Ni$_{9}$Au$_{2}$Mg (P4/mmm, No. 123) / ML-r2SCAN meta-GGA / stiffness matrix element C$_{12}$ 153 GPa
Rh$_{4}$Ca$_{5}$Pd (P4/mmm, No. 123) / ML-r2SCAN meta-GGA / stiffness matrix element C$_{12}$ 52 GPa
Ba2Mn2P2O (C2/m) / ML-r2SCAN meta-GGA / stiffness matrix element C$_{12}$ 28 GPa
Rh$_{4}$SiSb$_{3}$ (Pm, No. 6) / ML-r2SCAN meta-GGA / stiffness matrix element C$_{12}$ 126 GPa
Sr$_{11}$Ru$_{3}$Se$_{24}$O (I4$_{1}$/a, No. 88) / ML-r2SCAN meta-GGA / stiffness matrix element C$_{12}$ 31 GPa
SrPt$_{5}$V$_{3}$ (P6$_{3}$/mcm, No. 193) / ML-r2SCAN meta-GGA / stiffness matrix element C$_{12}$ 107 GPa
LiBa2CrF8 (P21/c) / ML-r²SCAN+U / stiffness matrix element C$_{12}$ 37 GPa
V$_{2}$Os$_{2}$H$_{3}$ (Pbam, No. 55) / ML-r2SCAN meta-GGA / stiffness matrix element C$_{12}$ 161 GPa
Pd$_{3}$S$_{4}$ (Fd$\bar{3}$m, No. 227) / ML-r2SCAN meta-GGA / stiffness matrix element C$_{12}$ 96 GPa
MgCo$_{2}$Mn$_{2}$O$_{8}$ (Imm2, No. 44) / ML-r²SCAN+U / stiffness matrix element C$_{12}$ 89 GPa
La$_{3}$Zn$_{3}$AuSn$_{2}$ (P$\bar{6}$2m, No. 189) / ML-r2SCAN meta-GGA / stiffness matrix element C$_{12}$ 43 GPa
Ca2PdGe (P21/m) / ML-r2SCAN meta-GGA / stiffness matrix element C$_{12}$ 33 GPa
YIn$_{13}$ (Fm$\bar{3}$c, No. 226) / ML-r2SCAN meta-GGA / stiffness matrix element C$_{12}$ 39 GPa
ZrBr2N2Cl2 (C2/c) / ML-r2SCAN meta-GGA / stiffness matrix element C$_{12}$ 6 GPa
LaYZr$_{4}$N$_{6}$ (I4/mmm, No. 139) / ML-r2SCAN meta-GGA / stiffness matrix element C$_{12}$ 123 GPa
BaSc10CoAgSb8As3 (P4/mmm) / ML-r2SCAN meta-GGA / stiffness matrix element C$_{12}$ 44 GPa
C12H14N2I10U (P-1) / ML-r²SCAN+rVV10 / stiffness matrix element C$_{12}$ 7 GPa
Li$_{6}$Mg$_{2}$N (Fm$\bar{3}$m, No. 225) / ML-r2SCAN meta-GGA / stiffness matrix element C$_{12}$ 20 GPa
Co3Cu6Si2S10 (R-3m) / ML-r2SCAN meta-GGA / stiffness matrix element C$_{12}$ 63 GPa
SmSbP2 (Pm) / ML-r²SCAN+rVV10 / stiffness matrix element C$_{12}$ 48 GPa
Al$_{2}$TiNi$_{5}$Ge$_{2}$ (P4/mbm, No. 127) / ML-r2SCAN meta-GGA / stiffness matrix element C$_{12}$ 132 GPa
Y$_{2}$Au$_{4}$Ni$_{3}$Al (P$\bar{4}$m2, No. 115) / ML-r2SCAN meta-GGA / stiffness matrix element C$_{12}$ 108 GPa
Ba$_{2}$Mn$_{3}$Co$_{2}$AsPPt$_{6}$ (R$\bar{3}$m, No. 166) / ML-r2SCAN meta-GGA / stiffness matrix element C$_{12}$ 87 GPa
Dy$_{3}$ErTi$_{16}$Al$_{5}$V$_{15}$ (P4/mmm, No. 123) / ML-r2SCAN meta-GGA / stiffness matrix element C$_{12}$ 59 GPa